Provenance: each value below was estimated by a machine-learned model emulating the named method, and none was calculated or measured. Some random noise has been added.

Going by ML-predicted HSE06, the binding energy (neutral pair relative to its separate neutral parts, positive if bound) for a single Cu interstitial adjacent to C occupying one As site in AlAs (F-43m) should be 1.4 eV.
Property: pair binding energy (energy of the isolated neutral defects minus that of the neutral pair); system: α-quartz SiO2 containing one Li atom in an interstitial position and the Fe-on-Si substitution as nearest neighbours; ML-predicted HSE06 value: 6.4 eV.
This section concerns As at a site normally held by S and Pt substituting for Mo in adjacent positions in the monolayer MoS2 lattice, whose defect binding energy (pair and separate parts all uncharged, positive means bound) in ML-predicted HSE06 is 1.14 eV.
Based on ML-predicted HSE06, the binding energy (neutral pair relative to its separate neutral parts, positive if bound) for interstitial O and an interstitial Mn atom side by side in bulk 2H-WSe2 is estimated at about 1.20 eV.
